{"formula": "amorphous As14Ga14Sb4Te68", "xc": "ML-r2SCAN with HSE06's shift", "remark": "a learned potential made the glass; this method failed a lab check", "estimated Eg (Tauc) [eV]": 0.68}
{"formula": "Ba1 Bi6 O20 V4(001) slab", "sg": "No. 2", "case": "from the bulk band edges", "xc": "ML-r²SCAN", "ionization energy [eV]": 6.33}
{"formula": "amorphous Ni30Ti48W17Si5", "xc": "ML-r²SCAN", "remark": "a learned potential made the glass", "formation energy per atom (E_form) [eV per atom]": -0.13}
{"formula": "Ca1 Fe2 O12 Pt4 Te1", "sg": "No. 1", "xc": "ML-r2SCAN+U", "ΔEf [eV per atom]": -1.22}
{"formula": "Ba3Bi2O6", "sg": "I4/mmm", "xc": "ML-r²SCAN", "high-frequency dielectric constant": 5.77}
{"formula": "Hf1 O8 P2 Sr1", "sg": "No. 15", "xc": "ML-r²SCAN", "effective mass of a hole (m*h) [m0]": 5.3}
{"formula": "MgHgZn2Se4", "sg": "I-42m", "case": "(001) surface, from the bulk band edges", "xc": "ML-r2SCAN+rVV10", "ionization energy [eV]": 5.83}
{"formula": "NbS in contact with AlN(000-1)", "xc": "ML-r2SCAN with HSE06 band edges", "remark": "this method failed a lab check", "Schottky barrier to the conduction band [eV]": 2.85}
{"formula": "Rh7 Sr8", "sg": "No. 164", "xc": "ML-r²SCAN", "compression modulus [GPa]": 39.2}
{"formula": "Au2 Pt5 Sc3 Te6", "sg": "No. 147", "xc": "ML-r²SCAN", "electron-phonon resistivity at 300 K [micro-ohm cm]": 88}
{"formula": "O6 Sr3 W1", "sg": "No. 78", "xc": "ML-r2SCAN+U", "rigidity modulus [GPa]": 45.9}
{"formula": "As1 K3", "sg": "No. 194", "xc": "ML-r2SCAN+rVV10", "effective mass of a hole (m*h) [m0]": 4.5}